In place of calculations or measurements, all entries below give a machine-learned model's estimate of what the named method would yield. Some random noise has been added.

If ML-predicted HSE06 is used for the Ta_i defect in the first coordination shell of an extra Sc atom between lattice sites in HfO2 (P21/c), the resulting neutral-pair binding energy is -0.9 eV.
The ML-predicted HSE06 number for the pair binding energy (neutral charge states, negative if unbound) of O at an interstitial site in the first coordination shell of Co at a site normally held by Ti in anatase TiO2 is about 0.18 eV.
The table lists the ML-predicted HSE06 pair dissociation energy (energy needed to split the neutral pair into isolated neutral defects) for a defect pair in BAs (F-43m) with a vacant As site next to substitutional Cr on the B site as 3.08 eV.
In the ML-predicted HSE06 description of substitutional Mg on the Te site directly beside the Se_Mo substitutional defect in monolayer MoTe2, the association energy (energy released on pairing, with all species neutral) is 1.5 eV.
The table lists the ML-predicted HSE06 binding energy (energy released when two neutral defects form a neutral pair) for a vacant O site in Hf0.5Zr0.5O2 in hafnia's polar orthorhombic form, with Hf and Zr in alternate (001) planes after capturing a single Pd interstitial as 3.1 eV.
Note that the ML-predicted HSE06 binding energy (drop in energy from two distant neutral defects to one neutral pair) for hafnon, HfSiO4 containing S at an interstitial site and P occupying one O site as nearest neighbours is 2.91 eV.
With the ML-predicted HSE06 functional, the association energy (energy released on pairing, with all species neutral) for InP with a single Mn atom replacing In sitting right next to Ti at an interstitial site works out to about 1.62 eV.
Question: For Al2O3 (C2/m) containing P substituting for O and H on the O sublattice as nearest neighbours, what is the binding energy (cost of moving the two defects far apart, all species neutral) in ML-predicted HSE06? Answer: 1.0 eV.
The ML-predicted HSE06 number for the neutral-pair binding energy of a complex of the Mo adatom and Br on the Se sublattice at nearest-neighbour separation in monolayer MoSe2 is 2.1 eV.
